Surrogate-model predictions

TmMg(110) grown on ScB2(10-11) by surrogate r2SCAN+rVV10 → interfacial work of separation 2.75 J/m2
P63/mmc Zr(0001) on R-3m CuAlO2(11-20) by surrogate r2SCAN+rVV10 (remark: this method failed a lab check: work of separation) → interfacial work of separation 2.24 J/m2
Be(0001) in contact with CeO2(111) (fluorite type) by surrogate r2SCAN+rVV10 (remark: this method failed a lab check: a work of adhesion's change between two substrates) → interfacial work of separation 1.79 J/m2
P63/mmc Ti2AlN(0001) on Pbcn V2C(010) by surrogate r2SCAN+rVV10 → interfacial work of separation 4.97 J/m2
NdGa2(0001) grown on Ba2ZrS4(001) by surrogate r2SCAN+rVV10 (remark: this method failed a lab check: work of separation) → interfacial work of separation 1.34 J/m2
Pm(0001) grown on Nb3Sn(111) by surrogate r2SCAN+rVV10 → interfacial work of separation 2.85 J/m2
ScGe(010) grown on Ti9Se2(010) by surrogate r2SCAN+rVV10 → interfacial work of separation 1.93 J/m2
ZrN(100) grown on NdPdBi(100) by surrogate r2SCAN+rVV10 (remark: this method failed a lab check: work of separation) → interfacial work of separation 1.37 J/m2
TaB2(10-12) grown on HoTl(110) by surrogate r2SCAN+rVV10 → interfacial work of separation 3.17 J/m2
R-3m HgIn(10-14) on Immm Li2PdO2(001) by surrogate r2SCAN+rVV10 (remark: this method failed a lab check: work of separation) → interfacial work of separation 0.57 J/m2
MgAs4(101) grown on AlAs(110) by surrogate r2SCAN+rVV10 → interfacial work of separation 0.97 J/m2
I4/mmm In(001) on Fm-3m PrN(100) by surrogate r2SCAN+rVV10 (remark: this method failed a lab check: work of separation) → interfacial work of separation 0.84 J/m2